# Estimates from a network trained on simulations for real and hypothetical materials (not calculations)

* cubic Cd1 In4 Ni1 Se8 (F-43m, cubic): ML-r2SCAN+rVV10 heat of formation -0.61 eV per atom